* LiNaBaSiO4 (Cm): ML-HSE06 electronic permittivity 2.78
* Zr2MnN4 (I4/mmm), (112) slab: ML-r2SCAN surface energy 1.46 J/m²
* CoCrSi2 (P3m1): ML-r2SCAN shear modulus 111 GPa
* a-Si0.91Ca0.09O1.72N0.13: ML-r2SCAN with HSE06's shift (remark: a learned potential made the glass; this method failed a lab check) estimated Tauc gap 6.51 eV
* β-AlGaO3/β-In0.25Ga1.75O3 on β-AlIn0.25Ga0.75O3(001): an ML model of a dielectric-dependent hybrid + SOC (remark: this method failed a lab check) electron barrier from the first layer into the second -1.11 eV
* a-Al0.78Ta0.22O0.69N0.69: ML-r2SCAN+rVV10 (remark: a learned potential made the glass) formation energy -2.21 eV/atom
* LuMoN3 (Cmcm): ML-r2SCAN (remark: without LO-TO splitting) top optical phonon 960 cm⁻¹
* BiInGdLi3O6 (P2_1/c): ML-r2SCAN (remark: without LO-TO splitting) top optical phonon 612 cm⁻¹
* Mo7V2TaGd2 (Pmma): ML-r2SCAN estimated band gap 0.00 eV
* CaF2(110)–NiAl(110) interface: ML-r2SCAN+rVV10 (remark: this method failed a lab check) work of separation 0.61 J/m²
* a-(SrO)0.7(SiO2)0.19(MgO)0.11: an ML model of a learned potential density 4.04 g/cm³
* Zn7Ir22Nb7 (C2/m): ML-r2SCAN (remark: without LO-TO splitting) top optical phonon 266 cm⁻¹
* ZnSr2Ge3 (P6_3/mmc), (21-30) slab: ML-r2SCAN surface energy 0.81 J/m²
* SrZnF4(001) [I4_1/a]/SnO2(100) [P4_2/mnm] heterointerface: ML-r2SCAN+rVV10 with HSE06 band edges valence offset (film less substrate) -1.77 eV
* ScNi2Ga on O-terminated diamond(001): ML-r2SCAN with HSE06 band edges (remark: this method failed a lab check) electron barrier 3.49 eV
* K(110) [Im-3m] on top of MgAl2O4(100) [Fd-3m]: ML-r2SCAN+rVV10 (remark: this method failed a lab check) work of separation 1.19 J/m²